Machine-learning estimates, not calculations

Crystal	Space group	Case	Theory	Remark	Result
diamond cubic Si	Fd-3m	Cu–Si defect pair (Cu<sub>i</sub>–Si<sub>i</sub>)	ML-estimated HSE06	shallow levels aren't counted	(-/0) CTL above the VBM 0.95 eV
diamond-cubic Ge	Fd-3m	Bi on Ge's site next to interstitial O	ML-predicted HSE06	-	binding energy of the complex (> 0 is attractive) for (Bi<sub>Ge</sub>-O<sub>i</sub>)<sup>+</sup> formed from Bi<sub>Ge</sub><sup>+</sup> + O<sub>i</sub><sup>0</sup> 0.01 eV
zinc-blende SiGe	-	As–Se defect pair (As<sub>Ge</sub>–Se<sub>Si</sub>), long-range-ordered alloy	surrogate HSE06	-	binding energy of the complex (> 0 is attractive) for neutral pair from neutral constituents 0.77 eV
fcc Au	Fm-3m	V<sub>Au</sub>-mediated Ta<sub>Au</sub> diffusion	ML-estimated r2SCAN	-	migration barrier 0.98 eV
cubic diamond (C)	-	F–O defect pair (F<sub>C</sub>–O<sub>C</sub>)	ML-HSE06	-	binding energy of the complex (> 0 is attractive) for (F<sub>C</sub>-O<sub>C</sub>)<sup>2-</sup> formed from F<sub>C</sub><sup>-</sup> + O<sub>C</sub><sup>-</sup> 4.51 eV
cubic InP	F-43m	Al–Si defect pair (Al<sub>In</sub>–Si<sub>In</sub>)	ML-estimated HSE06	-	binding energy of the complex (> 0 is attractive) for (Al<sub>In</sub>-Si<sub>In</sub>)<sup>+</sup> formed from Al<sub>In</sub><sup>0</sup> + Si<sub>In</sub><sup>+</sup> -0.06 eV
β-Si<sub>3</sub>N<sub>4</sub>	P6<sub>3</sub>/m	Ca–vacancy defect pair (Ca<sub>Si</sub>–V<sub>N</sub>)	ML-HSE06	shallow levels aren't counted	(2-/-) CTL above the VBM 4.26 eV
zinc-blende GaP	-	Mg–Cu defect pair (Mg<sub>Ga</sub>–Cu<sub>i</sub>)	ML-predicted HSE06	-	binding energy of the complex (> 0 is attractive) for Fermi level at the conduction band minimum 0.03 eV
alpha-SnO	P4/nmm	Be on Sn's site next to Ti on Sn's site	estimated HSE06	shallow levels aren't counted	(-/0) CTL above the VBM 0.53 eV
C-type Y<sub>2</sub>O<sub>3</sub>	-	Cu–O defect pair (Cu<sub>Y</sub>–O<sub>i</sub>)	surrogate HSE06	-	binding energy of the complex (> 0 is attractive) for (Cu<sub>Y</sub>-O<sub>i</sub>)<sup>3-</sup> formed from Cu<sub>Y</sub><sup>-</sup> + O<sub>i</sub><sup>2-</sup> -0.03 eV
cubic Sc<sub>2</sub>O<sub>3</sub>	-	C–Ge defect pair (C<sub>O</sub>–Ge<sub>Sc</sub>)	ML-HSE06	shallow levels aren't counted	(+/3+) CTL above the VBM 2.97 eV
wurtzite AlN	P6<sub>3</sub>mc	La–P defect pair (La<sub>Al</sub>–P<sub>Al</sub>)	ML-estimated HSE06	-	binding energy of the complex (> 0 is attractive) for (La<sub>Al</sub>-P<sub>Al</sub>)<sup>0</sup> formed from La<sub>Al</sub><sup>0</sup> + P<sub>Al</sub><sup>0</sup> 0.66 eV
zincite (ZnO)	-	Si–Li defect pair (Si<sub>Zn</sub>–Li<sub>i</sub>)	ML-predicted HSE06	-	binding energy of the complex (> 0 is attractive) for neutral pair from neutral constituents -1.03 eV
HfO2	Pca21	Hf on O's site next to Lu on Hf's site	ML-estimated HSE06	-	binding energy of the complex (> 0 is attractive) for (Hf<sub>O</sub>-Lu<sub>Hf</sub>)<sup>2-</sup> formed from Hf<sub>O</sub><sup>-</sup> + Lu<sub>Hf</sub><sup>-</sup> 0.12 eV
MgO	Fm-3m	Cl–H defect pair (Cl<sub>i</sub>–H<sub>i</sub>)	ML-predicted HSE06	-	binding energy of the complex (> 0 is attractive) for (Cl<sub>i</sub>-H<sub>i</sub>)<sup>2+</sup> formed from Cl<sub>i</sub><sup>+</sup> + H<sub>i</sub><sup>+</sup> 0.09 eV
4H-SiC	P6<sub>3</sub>mc	Cr hopping between interstitial positions, q = +3	surrogate HSE06	-	migration barrier 3.13 eV
Cu<sub>2</sub>O	Pn-3m	Ba–Ni defect pair (Ba<sub>Cu</sub>–Ni<sub>i</sub>)	ML-estimated HSE06	shallow levels aren't counted	(+/2+) CTL above the VBM 0.27 eV
monoclinic ZrO<sub>2</sub>	P2<sub>1</sub>/c	substitutional La impurity at the Zr site paired with vanadium in an interstitial position	ML-HSE06	-	binding energy of the complex (> 0 is attractive) for (La<sub>Zr</sub>-vanadium<sub>i</sub>)<sup>3+</sup> formed from La<sub>Zr</sub><sup>0</sup> + vanadium<sub>i</sub><sup>3+</sup> 0.39 eV
ZnS	F-43m	Zr migration by the vacancy mechanism, zinc-blende, on Zn's site, paired with a vacancy of Zn, charge 0	ML-HSE06	-	migration barrier 1.69 eV
ceria (CeO2)	Fm-3m	F on O's site next to Fe on Ce's site	ML-predicted HSE06	shallow levels aren't counted	(+/2+) CTL above the VBM 0.92 eV
rhombohedral YOF	R-3m	As hopping between interstitial positions, q = +5	ML-predicted HSE06	-	migration barrier 2.46 eV
InGaZnO4	P2/m	Mg on In's site next to interstitial F, an ordered alloy	ML-estimated HSE06	shallow levels aren't counted	(0/+) CTL above the VBM 0.51 eV
fluorite-type CoSi<sub>2</sub>	Fm-3m	He hopping between interstitial positions	ML-predicted r2SCAN	-	migration barrier 0.36 eV
zinc-blende GaAs	-	Se–vacancy defect pair (Se<sub>As</sub>–V<sub>As</sub>)	ML-predicted HSE06	shallow levels aren't counted	(0/2+) CTL above the VBM 0.48 eV